- orthorhombic ordered Sr0.25Ba0.75Te(201) surface [Cmmm], from the bulk band edges: ML-HSE06 conduction band minimum below the vacuum level 2.45 eV